crystal	symmetry	theory	result
Ge3N4	I-43d, cubic	ML-TASK	predicted band gap 3.14 eV
La3BiO6	Cmc2_1, orthorhombic	ML-r²SCAN+rVV10	static dielectric constant κ 21.3